Surrogate-model predictions

ML-estimated r²SCAN+rVV10 predicts that Pa-3 CuS2(100) on Pm-3m BaNbO3(100) has a work of separation of 1.83 J/m².
ML-estimated r²SCAN+rVV10 gives barium bismuthate (111) [C2/m] with a rubidium iodide (110) [Fm-3m] overlayer a work of separation of 0.32 J/m².
ML-estimated r²SCAN+rVV10 predicts that PtSn(10-11) [P63/mmc] with a platinum manganese (001) [P4/mmm] overlayer has a work of separation of 3.42 J/m².
ML-estimated r²SCAN+rVV10 predicts that Cmcm HfGe2(001) on P63/mmc Co(0001) has a work of separation of 3.36 J/m².
ML-estimated r²SCAN+rVV10 predicts that Cr3C(001) [Pnma] with a titanium monosilicide (001) [Pnma] overlayer has a work of separation of 4.51 J/m².
ML-estimated r²SCAN+rVV10 gives calcium oxide (100) [Fm-3m] with a trinickel boride (001) [Pnma] overlayer (remark: this method failed a lab check: work of separation) a work of separation of 1.6 J/m².
ML-estimated r²SCAN+rVV10 predicts that a ruthenium aluminide (110)/Y-terminated yttrium diboride (0001) (aluminium diboride structure) stack (remark: this method has passed no lab check, and failed one on pairs that react) has a work of separation of 3.43 J/m².
ML-estimated r²SCAN+rVV10 gives Im-3m Cs(100) on Fm-3m NdSb(100) a work of separation of 0.4 J/m².
ML-estimated r²SCAN+rVV10 gives SrMg(100) [Pm-3m] with a diplatinum silicide (112) [I4/mmm] overlayer a work of separation of 3.24 J/m².
ML-estimated r²SCAN+rVV10 predicts that yttrium orthoaluminate (100) [Pnma] with a VIr3(110) [Pm-3m] overlayer (remark: this method failed a lab check: work of separation) has a work of separation of 2.71 J/m².
ML-estimated r²SCAN+rVV10 predicts that Fddd Sc2Se3(001) on Fm-3m CdF2(111) has a work of separation of 0.93 J/m².
ML-estimated r²SCAN+rVV10 gives zirconium tritelluride (10-1) [P21/m] with a scandium digermanide (010) [Cmcm] overlayer a work of separation of 1.6 J/m².
ML-estimated r²SCAN+rVV10 gives an osmium(0001)/lanthanum indate (001) (orthorhombic perovskite structure) stack (remark: this method failed a lab check: a work of adhesion's change between two substrates) a work of separation of 2.1 J/m².
ML-estimated r²SCAN+rVV10 predicts that P41212 SiO2(001) on R-3m BaNiF6(10-10) has a work of separation of 1.46 J/m².
ML-estimated r²SCAN+rVV10 predicts that rubidium fluoride (100) [Fm-3m] with a calcium telluride (100) [Fm-3m] overlayer has a work of separation of 0.37 J/m².
ML-estimated r²SCAN+rVV10 predicts that CaMg2As2(10-11) [P-3m1] with a Ta2Te3(20-1) [C2/m] overlayer (remark: this method failed a lab check: work of separation) has a work of separation of 0.43 J/m².
ML-estimated r²SCAN+rVV10 predicts that yttrium sesquicarbide (100) [I-43d] with a tungsten disilicide (001) [I4/mmm] overlayer has a work of separation of 2.35 J/m².
ML-estimated r²SCAN+rVV10 gives gold(I) bromide (001) [P42/ncm] with an indium nitride (10-10) [P63mc] overlayer a work of separation of 0.36 J/m².
ML-estimated r²SCAN+rVV10 predicts that a lithium(110)/nickel disilicide (110) (fluorite structure) stack (remark: this method has passed no lab check, and failed one on pairs that react) has a work of separation of 2.03 J/m².
ML-estimated r²SCAN+rVV10 predicts that a cerium(111)/Al-terminated aluminum diboride (0001) (aluminium diboride structure) stack (remark: this method has passed no lab check, and failed one on pairs that react) has a work of separation of 2.4 J/m².
ML-estimated r²SCAN+rVV10 predicts that trichromium silicide (100) [Pm-3n] with a TmTl(111) [Pm-3m] overlayer has a work of separation of 2.83 J/m².
ML-estimated r²SCAN+rVV10 gives AlInP2(112) [P-4m2] [zincblende (110)] with a LaZn5(10-10) [P6/mmm] overlayer (remark: this method failed a lab check: work of separation) a work of separation of 2.09 J/m².
ML-estimated r²SCAN+rVV10 gives strontium hydride (100) [Pnma] with an yttrium monosilicide (010) [Cmcm] overlayer (remark: this method failed a lab check: work of separation) a work of separation of 1.13 J/m².
ML-estimated r²SCAN+rVV10 predicts that NbIr3(100) [Pm-3m] with an yttrium tetraboride (110) [P4/mbm] overlayer has a work of separation of 4.4 J/m².
ML-estimated r²SCAN+rVV10 gives bismuth iridate (111) [Fd-3m] with a silver(111) [Fm-3m] overlayer a work of separation of 1.29 J/m².
ML-estimated r²SCAN+rVV10 gives lead selenide (100) [Fm-3m] with a zinc tin antimonide (110) [I-42d] overlayer a work of separation of 0.56 J/m².
ML-estimated r²SCAN+rVV10 predicts that zirconium trisulfide (001) [P21/m] with a RbTbS2(10-14) [R-3m] overlayer has a work of separation of 0.29 J/m².
ML-estimated r²SCAN+rVV10 gives InGaAs2(100) [P-4m2] [zincblende (110)] with a Mo3Ge(110) [Pm-3n] overlayer (remark: this method failed a lab check: work of separation) a work of separation of 2.96 J/m².
ML-estimated r²SCAN+rVV10 predicts that yttrium disilicate (110) [C2/m] with a hafnium monosilicide (210) [Pnma] overlayer (remark: this method failed a lab check: work of separation) has a work of separation of 1.08 J/m².
ML-estimated r²SCAN+rVV10 gives calcium stannate (10-14) [R-3] with a tin dioxide (100) [P42/mnm] overlayer a work of separation of 1.62 J/m².
ML-estimated r²SCAN+rVV10 gives scandium oxide (100) [Ia-3] with a Sc3InN(100) [Pm-3m] overlayer (remark: this method failed a lab check: work of separation) a work of separation of 1.65 J/m².
ML-estimated r²SCAN+rVV10 gives Ni(111) on HfO2(100) (polar orthorhombic hafnia structure) (remark: this method failed a lab check: a work of adhesion's change between two substrates) a work of separation of 1.48 J/m².